compound	space group	system	method	remark	result
PtAl(100) on a HfMo<sub>2</sub>(100) substrate	-	-	ML-r2SCAN+rVV10	this method failed a lab check	work of interfacial separation 3.94 J/m^2
Be<sub>2</sub>K<sub>2</sub>Na<sub>4</sub>O<sub>5</sub>	P4<sub>2</sub>/mnm	C<sub>O</sub> center, at the chemical potential limit most favorable to the defect	ML-r2SCAN with HSE06 band edges	further charges may be stable	midgap formation energy 4.12 eV
CrLiP<sub>2</sub>S<sub>7</sub>	C2	-	ML-HSE06	-	estimated energy band gap 3.04 eV
amorphous silicon yttrium aluminum oxide (Y/(Si+Y+Al) = 0.06, Al/(Si+Y+Al) = 0.05)	-	-	ML-r2SCAN+rVV10	a learned potential made the glass	density ρ 2.41 g/cc
film of HfB<sub>12</sub>(100) on LiB<sub>3</sub>O<sub>5</sub>(210)	-	-	ML-r2SCAN+rVV10 with HSE06 band edges	this method failed a lab check	electron barrier height 3.19 eV
InGaP (18.75% In)/In<sub>0.0625</sub>Al<sub>0.125</sub>Ga<sub>0.8125</sub>P interface, pseudomorphic on GaAs(001)	-	-	ML-HSE06 + SOC	this method failed a lab check	CBM of In<sub>0.0625</sub>Al<sub>0.125</sub>Ga<sub>0.8125</sub>P relative to In<sub>0.1875</sub>Ga<sub>0.8125</sub>P -0.14 eV
Hf<sub>2</sub>N<sub>10</sub>RbRhTi<sub>6</sub>	Pmc2<sub>1</sub>	(010) face	ML-PBEsol	-	E<sub>surf</sub> 0.46 J/m^2
AgAs<sub>4</sub>BiGe<sub>2</sub>	R-3m	(0001) face	ML-r2SCAN	-	E<sub>surf</sub> 0.32 J/m^2